ML estimates for possibly hypothetical materials (not simulated directly).

Task: estimate the ML-r2SCAN result for orthorhombic Ga2Si2AsPdW2 (space group Amm2).
Answer: stiffness coefficient c44 87.6 GPa

Q: What does ML-r2SCAN give for orthorhombic PrAgSn (space group Imm2)?
A: The stiffness coefficient c44 is 38.1 GPa.

Q: What does ML-r2SCAN give for tetragonal Co2AgB (space group P4/mmm)?
A: The stiffness coefficient c44 is 63.1 GPa.

Q: What does ML-r2SCAN give for V5Ta3 (space group Cmmm)?
A: The stiffness coefficient c44 is 53.1 GPa.

Q: What does ML-r2SCAN give for cubic ZrAl7 (space group Fm-3m)?
A: The stiffness coefficient c44 is 41.0 GPa.

Q: What does ML-r2SCAN give for tetragonal HfTi5Zn4 (space group P4/mmm)?
A: The stiffness coefficient c44 is 96.3 GPa.

Q: What does ML-r2SCAN give for hexagonal Ca3PdIn3Ge2 (space group P-62m)?
A: The stiffness coefficient c44 is 50.8 GPa.

Task: estimate the ML-r2SCAN+rVV10 result for In5Ga3Si2Se10 (space group P1).
Answer: stiffness coefficient c44 14.8 GPa

Task: estimate the ML-r2SCAN result for monoclinic LaAl2B2 (space group C2/c).
Answer: stiffness coefficient c44 74.1 GPa

Q: What does ML-r2SCAN give for cubic YRh2In (space group Fm-3m)?
A: The stiffness coefficient c44 is 64.9 GPa.

Q: What does ML-r2SCAN give for Sc2Ga4SnRh13 (space group R-3m)?
A: The stiffness coefficient c44 is 73.0 GPa.

Task: estimate the ML-r2SCAN result for tetragonal Hf3Mg2ZrMn8Ni (space group I4/mmm).
Answer: stiffness coefficient c44 70.9 GPa

Q: What does ML-r2SCAN+rVV10 give for tetragonal Ce2SbN (space group P4/nmm)?
A: The stiffness coefficient c44 is 16.7 GPa.

Task: estimate the ML-r2SCAN+rVV10 result for monoclinic CuTe4ONBr7I (space group C2/m).
Answer: stiffness coefficient c44 7.8 GPa

Task: estimate the ML-r2SCAN+rVV10 and r2SCAN result for MgAl2SnAs4 (space group I-42m).
Answer: stiffness coefficient c44 43.2 GPa

Q: What does ML-r2SCAN give for tetragonal Zn6YSn (space group P4/mmm)?
A: The stiffness coefficient c44 is 32.7 GPa.